Approximate values from a learned model for possibly hypothetical materials.

La4O4Se3 (100) [Amm2] deposited on Y2SiO5 (10-1) [C2/c]; ML-r²SCAN+rVV10 with HSE06 band edges; valence band offset (film relative to the substrate) 2.5 eV
P42/mnm MgF2(100) on I-42m Cu2ZnSiTe4(110); ML-r²SCAN+rVV10 with HSE06 band edges; valence band offset (film relative to the substrate) -6.4 eV
F-43m GaP(110) on Ia-3 Ho2O3(110); ML-r²SCAN+rVV10 with HSE06 band edges (remark: 4f levels left out); valence band offset (film relative to the substrate) 2.9 eV
BaI2 (100) [Pnma] deposited on TiO2 (112) [I4_1/amd]; ML-r²SCAN+rVV10 with HSE06 band edges; valence band offset (film relative to the substrate) 2.0 eV
I4/mmm Na2HgO2(001) on C2/c LuNbO4(010); ML-r²SCAN+rVV10 with HSE06 band edges; valence band offset (film relative to the substrate) 2.2 eV
AgSbF6 (100) [Ia-3] deposited on Ca2SnO4 (101) [Pbam]; ML-r²SCAN+rVV10 with HSE06 band edges; valence band offset (film relative to the substrate) -1.1 eV
PbI2 (0001) [P6_3mc] [4H polytype] deposited on Ba3P2O8 (0001) [R-3m]; ML-r²SCAN+rVV10 with HSE06 band edges; valence band offset (film relative to the substrate) -1.0 eV
GaN (100) [F-43m] deposited on LaOBr (001) [P4/nmm], fit 2; ML-r²SCAN+rVV10 with HSE06 band edges; valence band offset (film relative to the substrate) 0.6 eV
PbF2 (110) [Fm-3m] deposited on Ba2CaWO6 (112) [I4/m]; ML-r²SCAN+rVV10 with HSE06 band edges; valence band offset (film relative to the substrate) -0.5 eV
ZnV2O6 (001) [C2/m] deposited on WSe2 (0001) [P6_3/mmc]; ML-r²SCAN+rVV10 with HSE06 band edges; valence band offset (film relative to the substrate) -2.4 eV
ZrSe3 (001) [P2_1/m] deposited on CuGaS2 (101) [I-42d]; ML-r²SCAN+rVV10 with HSE06 band edges; valence band offset (film relative to the substrate) -0.1 eV
ZnSe (110) [F-43m] deposited on SrSbO3 (011) [P2_1/c]; ML-r²SCAN+rVV10 with HSE06 band edges; valence band offset (film relative to the substrate) 0.0 eV
BaF2 (111) [Fm-3m] deposited on InP (100) [F-43m]; ML-r²SCAN+rVV10 with HSE06 band edges; valence band offset (film relative to the substrate) -5.1 eV
Mg3Nb6O11 (10-10) [P-3m1] deposited on BiTaO4 (010) [Pnna]; ML-r²SCAN+rVV10 with HSE06 band edges; valence band offset (film relative to the substrate) 2.8 eV
BeTe (111)B [F-43m] deposited on LaCuOS (101) [P4/nmm]; ML-r²SCAN+rVV10 with HSE06 band edges; valence band offset (film relative to the substrate) 0.4 eV
P4mm PbTiO3(100) on R-3m RbSmO2(0001); ML-r²SCAN+rVV10 with HSE06 band edges (remark: 4f levels left out); valence band offset (film relative to the substrate) -1.9 eV
NaI (100) [Fm-3m] deposited on NaLuS2 (10-14) [R-3m]; ML-r²SCAN+rVV10 with HSE06 band edges; valence band offset (film relative to the substrate) -0.4 eV
TiO2 (112) [I4_1/amd] deposited on BaTiF6 (01-12) [R-3m], fit 3; ML-r²SCAN+rVV10 with HSE06 band edges; valence band offset (film relative to the substrate) 2.5 eV
P-3m1 MgBr2(0001) on P-421m BaS3(100), fit 2; ML-r²SCAN+rVV10 with HSE06 band edges; valence band offset (film relative to the substrate) -2.3 eV
RbF (100) [Fm-3m] deposited on Li2Se (110) [Fm-3m]; ML-r²SCAN+rVV10 with HSE06 band edges; valence band offset (film relative to the substrate) -4.1 eV
ZnGa2O4 (110) [Fd-3m] deposited on LaInO3 (100) [Pnma]; ML-r²SCAN+rVV10 with HSE06 band edges; valence band offset (film relative to the substrate) -0.3 eV
YN (100) [Fm-3m] deposited on CuGaSe2 (101) [I-42d], fit 2; ML-r²SCAN+rVV10 with HSE06 band edges; valence band offset (film relative to the substrate) 0.2 eV
MgV2O6 (001) [C2/m] deposited on Ba2HfS4 (110) [I4/mmm]; ML-r²SCAN+rVV10 with HSE06 band edges; valence band offset (film relative to the substrate) -1.9 eV
La2Zr2O7 (110) [Fd-3m] deposited on AlSb (111)A [F-43m], fit 2; ML-r²SCAN+rVV10 with HSE06 band edges; valence band offset (film relative to the substrate) -3.5 eV
SrWO4 (101) [I4_1/a] deposited on SiO2 (10-10) [P3_221]; ML-r²SCAN+rVV10 with HSE06 band edges; valence band offset (film relative to the substrate) 0.4 eV
RbLaO2 (10-14) [R-3m] deposited on MgGeP2 (001) [I-42d]; ML-r²SCAN+rVV10 with HSE06 band edges; valence band offset (film relative to the substrate) -1.5 eV
Ge (100) [Fd-3m] deposited on CuBS2 (110) [I-42d]; ML-r²SCAN+rVV10 with HSE06 band edges; valence band offset (film relative to the substrate) 1.4 eV
AlO2H (100) [Pnma] deposited on BN (110) [F-43m]; ML-r²SCAN+rVV10 with HSE06 band edges; valence band offset (film relative to the substrate) -1.5 eV
CsCl (110) [Pm-3m] deposited on Bi2TeO5 (100) [Aem2]; ML-r²SCAN+rVV10 with HSE06 band edges; valence band offset (film relative to the substrate) -0.9 eV
F-43m CdSe(100) on P63/mmc GaSe(0001); ML-r²SCAN+rVV10 with HSE06 band edges; valence band offset (film relative to the substrate) 0.2 eV
ZrS2 (0001) [P-3m1] deposited on SrP (10-10) [P-62m]; ML-r²SCAN+rVV10 with HSE06 band edges; valence band offset (film relative to the substrate) -1.0 eV
Ba3MgNb2O9 (11-20) [P-3m1] deposited on CuBS2 (101) [I-42d]; ML-r²SCAN+rVV10 with HSE06 band edges; valence band offset (film relative to the substrate) -2.5 eV